Learned estimates of DFT results for known or invented materials:

ML-DFT (r2SCAN) predicts that Sr2NbN3 (C2/c) has a mean linear thermal expansion at 300 K of 10.2 ppm/K.

ML-r2SCAN+rVV10 gives cubic RbH(110)/cubic CoSi2(110) (remark: this method failed a lab check) a work of separation of 1.30 J/m².

ML-r2SCAN with HSE06 band edges predicts that I on O's site in Y2O2Se (P-3m1) (in the growth that favours it most) (remark: further charges may be stable) has a formation energy with Fermi level in mid gap of 2.81 eV.

ML-DFT (r2SCAN) gives Ta2FePd (Fm-3m) a mean linear thermal expansion at 300 K of 7.7 ppm/K.

ML-r2SCAN+U predicts that V8O15F (Pm) has a plasma frequency of 0.95 eV.

ML-r2SCAN+rVV10 predicts that the interface between Ca(111) and MoC(10−10) (remark: this method failed a lab check) has a work of separation of 2.81 J/m².

ML-DFT (r2SCAN) gives Cd3Bi deposited on a-SiO2 (remark: a learned potential made the glass) a unrelaxed work of separation of 0.06 J/m².

ML-DFT (r2SCAN) predicts that Tl3BeInS7(10-10) (P6_3) (from the bulk band edges) has an ionization energy of 5.67 eV.

ML-DFT (r2SCAN) predicts that Mn3B8(10-10) (P6_3/mmc) has a surface energy of 2.77 J/m2.

ML-DFT (r2SCAN) predicts that Ca3Zn3Mg (Cmcm) has an estimated band gap of 0.00 eV.

ML-r2SCAN+rVV10 with HSE06 band edges predicts that a cubic Ca(110)/hexagonal BN(0001) stack (remark: this method failed a lab check) has an electron barrier of 0.89 eV.

ML-r2SCAN with HSE06 band edges gives the Ti3Pt/AlGaN2(10-10) interface (remark: this method failed a lab check) an electron barrier of 1.47 eV.

ML-DFT (r2SCAN) predicts that Al3Sb deposited on a-ZrO2, interfacial oxygen 4.5 nm⁻² (remark: a learned potential made the glass; this method failed a lab check) has an effective work function of 3.59 eV.

ML-DFT (r2SCAN) predicts that CaAl9In2 (R-3m) has a formation energy of -0.03 eV/atom.

ML-r2SCAN+rVV10 gives MgZnSi2P4 (Pc) a bulk modulus of 86 GPa.

ML-r2SCAN+rVV10 with HSE06 band edges gives Pb(001) on CaF2(111) (fluorite structure) an electron barrier of 3.69 eV.

ML-HSE06+SOC predicts that the Ga0.375In0.625P/In0.5Al0.25Ga0.25P interface, (001) orientation, at the in-plane lattice constant of GaAs (remark: this method failed a lab check) has a hole barrier from the first layer into the second of 0.19 eV.

ML-r2SCAN+rVV10 predicts that Fm-3m ThSe(100) on Cmcm La3TaO7(001) (remark: this method failed a lab check) has a work of separation of 1.27 J/m².

ML-r2SCAN+rVV10 with HSE06 band edges predicts that orthorhombic OsP2(010) on a zircon-type HfSiO4(101) substrate has a valence offset (film less substrate) of 1.77 eV.

ML-DFT (r2SCAN) gives Hf7TiNb2Sb2P2 (P-6m2) a plasma frequency of 2.49 eV.

ML-DFT (r2SCAN) predicts that Li2RuNbO6 (R-3) has a hole mass of 2.55 m_e.

ML-DFT (r2SCAN) predicts that BaLaCuO3 (Cmcm) has a hole mass of 4.3 m_e.

an ML model of a dielectric-dependent hybrid+SOC predicts that SrZrO3/LaAl0.25Sc0.75O3 on LaSc0.75In0.25O3(001) (remark: this method failed a lab check) has a hole barrier from the first layer into the second of -0.57 eV.

ML-r2SCAN+rVV10 gives C8H8I2 (P2_1/c) a shear modulus of 5.0 GPa.

ML-hybrid DFT (HSE06) gives Cs4HBr2F (P2/m) an electronic permittivity of 2.51.

ML-HSE06+SOC gives the Al0.875Ga0.125P0.8125Sb0.1875/Al0.8125Ga0.1875As0.625P0.375 interface, (001) orientation, at the in-plane lattice constant of AlAs0.4375P0.5625 (remark: this method failed a lab check) a hole barrier from the first layer into the second of 0.21 eV.

ML-r2SCAN+D3 gives glassy GeSiTeSe (atomic ratio Ge:Si:Te:Se = 22:19:38:21) (remark: a learned potential made the glass) a formation energy of -0.06 eV/atom.

ML-r2SCAN+rVV10 predicts that Ca2ScZrSb4 (P2/m) has a plasma frequency of 2.87 eV.

ML-r2SCAN+rVV10 gives SrZnSb2 (Pnma) a shear modulus of 25.5 GPa.

ML-DFT (r2SCAN) predicts that Zr6PtSb2(30-32) (P-62m) has a work function of 3.74 eV.

ML-r2SCAN+rVV10 gives Mg2Cd2Te3I(010) (Cm) an ionization energy of 5.61 eV.

ML-r2SCAN+rVV10 predicts that glassy Hf–Si–Sc–O–N (25.9 at.% Hf, 7.9 at.% Si, 5.5 at.% Sc, 30.3 at.% O and 30.3 at.% N) (remark: a learned potential made the glass) has a formation energy of -2.56 eV/atom.